Estimated by a model fitted to DFT

[ML-r2SCAN+rVV10] P6_3/mmc Co(0001)/P-6m2 ZrTe(10-11): ideal work of separation (W_sep) = 3.05 J m⁻²
[ML-r2SCAN+rVV10] Pm-3m HoRh(110)/R-3m RbNdSe2(10-14) (remark: this method failed a lab check: work of separation): ideal work of separation (W_sep) = 1.14 J m⁻²
[ML-r2SCAN+rVV10] Pm-3m TiRu(110)/P4_2/mnm MgF2(110) (remark: this method failed a lab check: work of separation): ideal work of separation (W_sep) = 0.94 J m⁻²
[ML-r2SCAN+rVV10] P2_1/m Ta2Se3(10-1)/Fm-3m LaSb(100): ideal work of separation (W_sep) = 0.59 J m⁻²
[ML-r2SCAN+rVV10] Im-3m K(100)/P6_3/mmc Os(10-11): ideal work of separation (W_sep) = 1.36 J m⁻²
[ML-r2SCAN+rVV10] Fm-3m Ca(100)/P4/nmm ZrS(001): ideal work of separation (W_sep) = 0.9 J m⁻²
[ML-r2SCAN+rVV10] I4/mmm KrF2(101)/P2_1/m ZrS3(001): ideal work of separation (W_sep) = 0.21 J m⁻²
[ML-r2SCAN+rVV10] P-3m1 Nd2O3(0001)/Pnma SrIn2O4(001): ideal work of separation (W_sep) = 1.51 J m⁻²